Estimated by a model fitted to DFT

* ZnO (space group P63mc), I migration by the interstitial mechanism, wurtzite, charge -1: surrogate HSE06 migration barrier 0.88 eV